Formula & Symmetry & Method & Effective electron mass in the c direction [m0] \\
\hline
Ti$_2$Hg$_3$O$_7$ & Cmc2$_1$, No. 36 & ML-r²SCAN & 0.42 \\
C$_8$F$_8$Cl$_4$Si$_4$Zn & Cmcm, No. 63 & ML-r2SCAN+rVV10 & 4.4 \\